ML-RPBE gives the (113) ordered Na0.4Li0.6ErTe0.8S1.2 surface [No. 2] an E_ads(C) from RPBE of 4.3 eV.

ML-r²SCAN+rVV10 gives a film of Fm-3m Li2Te(111) on P4_2/mnm SnO2(101) (remark: this method failed a lab check) a W_sep of 1.0 J/m².

an ML model of the study of adsorption in HSE06+D4 (starting from r²SCAN's structures) gives the (11-1) N2O7W surface [No. 2] a ΔE_ads(NH3) at the HSE06-D4 level of -1.2 eV.

ML-r²SCAN+rVV10 with HSE06 band edges predicts that P4/mmm MnAl(101) on Immm LiC(101) (remark: this method failed a lab check) has an n-type SBH of 0.9 eV.

ML-r²SCAN+U+rVV10 gives AlB15Ni8O32 [No. 1] an estimated E_g of 3.7 eV.

ML-DFT (r2SCAN) gives InGaP2(001) contacted by ScPd an interface energy of -0.3 J/m².

ML-DFT (r2SCAN) gives LaSe2TaN4 [P3121] a clamped-ion permittivity ε_∞ computed with the r2SCAN functional of 7.5.

ML-r²SCAN+rVV10 gives K3(O2)Br [P4/mmm] a hole effective mass of 4 m_0.

ML-DFT (r2SCAN) gives amorphous SiO2/HfO2 with an oxide layer of 50% Al and 50% Sn (remark: a learned potential made the glass; this method failed a lab check; the HfO2 is largely crystalline) a threshold voltage shift of 0.05 V.

ML-DFT (r2SCAN) predicts that RbMnWO6 [P212121] has a clamped-ion permittivity ε_∞ computed with the r2SCAN functional of 4.3.

an ML model of a dielectric-dependent hybrid + SOC predicts that Y0.5La0.5LuO3/Pb0.5Sr0.5ZrO3, strained to Sr0.5Pb0.5ZrO3 (001) (remark: this method failed a lab check) has a barrier height for electrons going from La0.5Y0.5LuO3 to Sr0.5Pb0.5ZrO3 of -1.8 eV.

ML-r²SCAN+rVV10 with HSE06 band edges predicts that Pm-3m SrHg(100) on R-3m NaInSe2(01-12) (remark: this method failed a lab check) has an n-type SBH of -0.1 eV.